## P6/mmm TaB2(10-12) on P63cm GdInO3(10-10)
ML-r2SCAN+rVV10 with HSE06 band edges results
remark: this method failed a lab check; 4f levels left out
electron barrier: 0.26 eV